Output of a DFT surrogate for materials that may not exist

β-Al1.5In0.25Ga0.25O3/β-Al1.25In0.25Ga0.5O3 heterojunction grown on β-Al0.75In0.25GaO3(−201)
functional: an ML model of a dielectric-dependent hybrid + SOC
remark: this method failed a lab check
band offset CBM(β-Al1.25In0.25Ga0.5O3) − CBM(β-Al1.5In0.25Ga0.25O3): -0.24 eV

KTaO3/LaScxLu1−xO3 (x = 0.5) heterojunction grown on YAl0.25Lu0.75O3(001)
functional: an ML model of a dielectric-dependent hybrid + SOC
remark: this method failed a lab check
band offset CBM(LaSc0.5Lu0.5O3) − CBM(KTaO3): 2.99 eV

β-AlGaO3/β-AlInxGa1−xO3 (x = 0.25) heterojunction grown on β-Ga2O3(−201)
functional: an ML model of a dielectric-dependent hybrid + SOC
remark: this method failed a lab check
band offset CBM(β-AlIn0.25Ga0.75O3) − CBM(β-AlGaO3): -0.18 eV

LaScO3/SrHfxTi1−xO3 (x = 0.25) heterojunction grown on SrHfO3(001)
functional: an ML model of a dielectric-dependent hybrid + SOC
remark: this method failed a lab check
band offset CBM(SrHf0.25Ti0.75O3) − CBM(LaScO3): -2.42 eV

β-Al0.75In0.5Ga0.75O3/β-In0.25Ga1.75O3 on β-Al0.25Ga1.75O3(−201)
functional: an ML model of a dielectric-dependent hybrid + SOC
remark: this method failed a lab check
band offset CBM(β-In0.25Ga1.75O3) − CBM(β-Al0.75In0.5Ga0.75O3): -0.22 eV

KxNa1−xTaO3 (x = 0.5)/SrSnO3 heterojunction grown on YIn0.75Lu0.25O3(001)
functional: an ML model of a dielectric-dependent hybrid + SOC
remark: this method failed a lab check
band offset CBM(SrSnO3) − CBM(K0.5Na0.5TaO3): 0.03 eV

Ba0.5Pb0.5TiO3/Ba0.5Ca0.5SnO3 on LaAl0.25Sc0.75O3(001)
functional: an ML model of a dielectric-dependent hybrid + SOC
remark: this method failed a lab check
band offset CBM(Ba0.5Ca0.5SnO3) − CBM(Ba0.5Pb0.5TiO3): 0.12 eV

AgTaO3/SrZrO3 on BiLuO3(001)
functional: an ML model of a dielectric-dependent hybrid + SOC
remark: this method failed a lab check
band offset CBM(SrZrO3) − CBM(AgTaO3): 1.72 eV

PbHfxGe1−xO3 (x = 0.5)/KNbO3 heterojunction grown on KNb0.75Sb0.25O3(001)
functional: an ML model of a dielectric-dependent hybrid + SOC
remark: this method failed a lab check
band offset CBM(KNbO3) − CBM(PbHf0.5Ge0.5O3): -0.98 eV

LaAlxY1−xO3 (x = 0.5)/KTaO3 heterojunction grown on NdScO3(001)
functional: an ML model of a dielectric-dependent hybrid + SOC
remark: this method failed a lab check
band offset CBM(KTaO3) − CBM(LaAl0.5Y0.5O3): -2.98 eV

SrSn0.25Ti0.75O3/Na0.5Ag0.5TaO3 on PrScO3(001)
functional: an ML model of a dielectric-dependent hybrid + SOC
remark: this method failed a lab check
band offset CBM(Na0.5Ag0.5TaO3) − CBM(SrSn0.25Ti0.75O3): 0.15 eV

PbZrO3/PbHfO3 on KNbO3(001)
functional: an ML model of a dielectric-dependent hybrid + SOC
remark: this method failed a lab check
band offset CBM(PbHfO3) − CBM(PbZrO3): -0.15 eV

BaSnO3/LaAl0.5Y0.5O3 on NdScO3(001)
functional: an ML model of a dielectric-dependent hybrid + SOC
remark: this method failed a lab check
band offset CBM(LaAl0.5Y0.5O3) − CBM(BaSnO3): 3.73 eV

β-Ga2O3/β-(AlxGa1−x)2O3 (x = 0.75) heterojunction grown on β-Ga2O3(001)
functional: an ML model of a dielectric-dependent hybrid + SOC
remark: this method failed a lab check
band offset CBM(β-Al1.5Ga0.5O3) − CBM(β-Ga2O3): 1.26 eV

NaSbO3/BiGaO3 on CaZr0.5Ge0.5O3(001)
functional: an ML model of a dielectric-dependent hybrid + SOC
remark: this method failed a lab check
band offset CBM(BiGaO3) − CBM(NaSbO3): 1.63 eV

β-AlGaO3/β-Al0.75In0.5Ga0.75O3 on β-Al0.5Ga1.5O3(010)
functional: an ML model of a dielectric-dependent hybrid + SOC
remark: this method failed a lab check
band offset CBM(β-Al0.75In0.5Ga0.75O3) − CBM(β-AlGaO3): -1.24 eV

SrZrO3/La0.5Y0.5LuO3 on AgTaO3(001)
functional: an ML model of a dielectric-dependent hybrid + SOC
remark: this method failed a lab check
band offset CBM(La0.5Y0.5LuO3) − CBM(SrZrO3): 1.67 eV

CaxPb1−xTiO3 (x = 0.5)/LaScO3 heterojunction grown on SrTiO3(001)
functional: an ML model of a dielectric-dependent hybrid + SOC
remark: this method failed a lab check
band offset CBM(LaScO3) − CBM(Ca0.5Pb0.5TiO3): 2.60 eV

β-Al0.25In0.25Ga1.5O3/β-(AlxGa1−x)2O3 (x = 0.25) heterojunction grown on β-Al1.25In0.25Ga0.5O3(−201)
functional: an ML model of a dielectric-dependent hybrid + SOC
remark: this method failed a lab check
band offset CBM(β-Al0.5Ga1.5O3) − CBM(β-Al0.25In0.25Ga1.5O3): 0.26 eV

β-(AlxGa1−x)2O3 (x = 0.375)/β-AlInxGa1−xO3 (x = 0.5) heterojunction grown on β-Al0.5Ga1.5O3(010)
functional: an ML model of a dielectric-dependent hybrid + SOC
remark: this method failed a lab check
band offset CBM(β-AlIn0.5Ga0.5O3) − CBM(β-Al0.75Ga1.25O3): -0.83 eV

AgNbO3/YInO3 on LSAT(001)
functional: an ML model of a dielectric-dependent hybrid + SOC
remark: this method failed a lab check
band offset CBM(YInO3) − CBM(AgNbO3): 2.18 eV

PbTiO3/Ca0.5Pb0.5Hf0.75Ti0.25O3 heterojunction grown on BiAl0.25Sc0.75O3(001)
functional: an ML model of a dielectric-dependent hybrid + SOC
remark: this method failed a lab check
band offset CBM(Ca0.5Pb0.5Hf0.75Ti0.25O3) − CBM(PbTiO3): 1.03 eV

β-Al1.5In0.5O3/β-Ga2O3 on β-Al1.25Ga0.75O3(001)
functional: an ML model of a dielectric-dependent hybrid + SOC
remark: this method failed a lab check
band offset CBM(β-Ga2O3) − CBM(β-Al1.5In0.5O3): -0.75 eV

SrSnxGe1−xO3 (x = 0.75)/KTaO3 heterojunction grown on LaAlO3(001)
functional: an ML model of a dielectric-dependent hybrid + SOC
remark: this method failed a lab check
band offset CBM(KTaO3) − CBM(SrSn0.75Ge0.25O3): -0.52 eV